Calculated results with some random noise added

According to approximate HSE06, the nearest-neighbour pair of Cd substituting for Ga and the Cd-on-Ga substitution in zinc-blende GaP has a binding energy in the neutral charge state of -0.17 eV.